Estimates from a network trained on simulations for materials that may not exist (not simulated directly)

amorphous 53.5Al2O3–13.2B2O3–24.6SiO2–8.8P2O5 (mol%) was studied in ML-r2SCAN+rVV10 (remark: a learned potential made the glass), where its gravimetric density equals 2.71 g/cm^3.
Ni29B28Fe34Hf9 amorphous alloy was studied in ML-r²SCAN (remark: a learned potential made the glass), where its gravimetric density equals 8.76 g/cm^3.
amorphous 29.4Nb2O5–17.6Ta2O5–29.4SiO2–23.5ZrO2 (mol%) was studied in ML-r2SCAN+rVV10 (remark: a learned potential made the glass), where its gravimetric density equals 4.82 g/cm^3.
amorphous Ni21Fe18Hf26B35 was studied in ML-r²SCAN (remark: a learned potential made the glass), where its gravimetric density equals 10.34 g/cm^3.
Within ML-r2SCAN+rVV10, amorphous As31Se40S29 (remark: a learned potential made the glass) is found to have a gravimetric density of 3.77 g/cm^3.
Within ML-r2SCAN+rVV10, a-Al0.37B0.37Si0.14Zr0.12O0.389N0.827 (remark: a learned potential made the glass) is found to have a gravimetric density of 3.20 g/cm^3.
a-Si0.5La0.3Al0.2O1.126N0.416 was studied in ML-r2SCAN+rVV10 (remark: a learned potential made the glass), where its gravimetric density equals 4.13 g/cm^3.
amorphous Zr53Y37Hf10 oxide was studied in ML-r2SCAN+rVV10 (remark: a learned potential made the glass), where its gravimetric density equals 5.81 g/cm^3.
W46Ir47Pd7 amorphous alloy was studied in ML-r²SCAN (remark: a learned potential made the glass), where its gravimetric density equals 16.36 g/cm^3.
amorphous Hf66Y22Ta12 oxide was studied in ML-r2SCAN+rVV10 (remark: a learned potential made the glass), where its gravimetric density equals 8.49 g/cm^3.
Within ML-r2SCAN+rVV10, amorphous As35Ge16S16Se33 (remark: a learned potential made the glass) is found to have a gravimetric density of 4.08 g/cm^3.
a-La0.82Si0.18O0.73N0.573 was studied in ML-r2SCAN+rVV10 (remark: a learned potential made the glass), where its gravimetric density equals 5.88 g/cm^3.
amorphous 53HfO2–35TiO2–12CaO (mol%) was studied in ML-r2SCAN+rVV10 (remark: a learned potential made the glass), where its gravimetric density equals 6.89 g/cm^3.
Within ML-r2SCAN+rVV10, amorphous 64Al2O3–36Nb2O5 (mol%) (remark: a learned potential made the glass) is found to have a gravimetric density of 3.91 g/cm^3.
Within ML-r2SCAN+rVV10, a-Si17Se52S31 (remark: a learned potential made the glass) is found to have a gravimetric density of 3.11 g/cm^3.
Within ML-r²SCAN, amorphous Co67B18Ni15 (remark: a learned potential made the glass) is found to have a gravimetric density of 8.45 g/cm^3.